Learned estimates of DFT results.

Task: estimate the ML-DFT-r2SCAN result for Ho₃LaTe₆ (P2₁/m) (remark: 4f levels left out).
Answer: estimated band gap volume deformation potential 2.9 eV

Q: What does ML-r²SCAN+rVV10 give for GaSc₄AgSe₈ (Pnma)?
A: The estimated band gap volume deformation potential is 1.7 eV.